Rough figures, taken from calculations and perturbed at random

## polar orthorhombic HfO2, Al_Hf-H_i pair
approximate HSE06 results
+1/0 level relative to the VBM: 0.91 eV